Estimates, from a fitted model

For each compound: ML-estimated temperature of fusion [K]; ML-estimated heat of formation [eV per atom]; ML-estimated Debye temperature θ_D [K]; ML-estimated average volume per atom [Å³ per atom]
S3P2 580 -0.25 226 23
V4Ag 1600 0.09 364 14.5
Sc2Ge3S6 1200 -1.16 315 21
LaIrCu (space group P-62m, no. 189) 1400 -0.49 193 19.2
K0.06Cs0.94Cl 890 -2.30 167 36
SnAgBrCl2 490 -0.85 137 27
EuYbO3 2400 -3.59 380 14.0
Pb2Cd3Al6Se16 1200 -0.86 204 26